# A fitted model's guesses

Q: What does ML-HSE06 + SOC give for the junction between In$_{0.5625}$Al$_{0.25}$Ga$_{0.1875}$As and AlAsSb (43.75% Sb), pseudomorphic on InP(110) (remark: this method failed a lab check)?
A: The valence band offset ΔE$_{v}$ (positive if lower in the second layer) is -0.06 eV.

Task: estimate the ML-HSE06 + SOC result for the junction between In$_{0.5625}$Al$_{0.4375}$As$_{0.4375}$P$_{0.5625}$ and MgS, pseudomorphic on GaAs$_{0.0625}$Sb$_{0.9375}$(001) (remark: this method failed a lab check).
Answer: valence band offset ΔE$_{v}$ (positive if lower in the second layer) 1.89 eV

Task: estimate the ML-HSE06 + SOC result for the junction between SiGe (75% Ge) and SiGe (50% Ge), pseudomorphic on Si$_{0.75}$Ge$_{0.25}$(001) (remark: this method failed a lab check).
Answer: valence band offset ΔE$_{v}$ (positive if lower in the second layer) 0.27 eV

Task: estimate the ML-HSE06 + SOC result for the junction between Hg$_{0.375}$Mg$_{0.625}$S$_{0.8125}$Te$_{0.1875}$ and ZnSeTe (50% Te), pseudomorphic on GaAs(110) (remark: this method failed a lab check).
Answer: valence band offset ΔE$_{v}$ (positive if lower in the second layer) -0.70 eV

Task: estimate the ML-HSE06 + SOC result for the junction between In$_{0.1875}$Ga$_{0.8125}$As$_{0.6875}$P$_{0.3125}$ and InAlSb (6.25% In), pseudomorphic on In$_{0.75}$Al$_{0.25}$As(110) (remark: this method failed a lab check).
Answer: valence band offset ΔE$_{v}$ (positive if lower in the second layer) -0.35 eV

Q: What does ML-HSE06 + SOC give for the junction between SiGe (53.125% Ge) and SiSn (6.25% Sn), pseudomorphic on Si(110) (remark: this method failed a lab check)?
A: The valence band offset ΔE$_{v}$ (positive if lower in the second layer) is 0.30 eV.

Q: What does ML-HSE06 + SOC give for CdS/In0.625Ga0.375As on InP(001) (remark: this method failed a lab check)?
A: The valence band offset ΔE$_{v}$ (positive if lower in the second layer) is -1.39 eV.

Task: estimate the ML-HSE06 + SOC result for the junction between SiGe (62.5% Ge) and SiGe (28.125% Ge), pseudomorphic on Si$_{0.75}$Ge$_{0.25}$(001) (remark: this method failed a lab check).
Answer: valence band offset ΔE$_{v}$ (positive if lower in the second layer) 0.36 eV